Estimates for ideal, clean interfaces

| crystal | functional | remark | work of separation [J/m²] |
|---|---|---|---|
| LaMg(100) grown on SrMoO$_4$(101) | ML-estimated r2SCAN+rVV10 | this method failed a lab check: work of separation | 1.25 |
| Nb$_3$B$_2$(100) grown on TbAs(100) | ML-estimated r2SCAN+rVV10 | - | 2.38 |
| Ti$_2$AlC(0001) grown on HoS(100) | ML-estimated r2SCAN+rVV10 | - | 2.32 |
| Nb$_4$AlC$_3$(0001) grown on CdTe(111)B | ML-estimated r2SCAN+rVV10 | this method failed a lab check: work of separation | 2.59 |
| Ni$_3$N(0001) grown on AlGaAs$_2$(001) [zincblende (100)] | ML-estimated r2SCAN+rVV10 | this method failed a lab check: work of separation | 2.37 |
| Ta-ended CuAl2-structured Ta$_2$B(001)/Ba(110) interface | ML-estimated r2SCAN+rVV10 | this method has passed no lab check, and failed one on pairs that react | 1.91 |
| InTe(111) grown on ZrIr$_3$(111) | ML-estimated r2SCAN+rVV10 | - | 2.48 |
| NbAs(001) grown on LaH$_2$(111) | ML-estimated r2SCAN+rVV10 | - | 2.67 |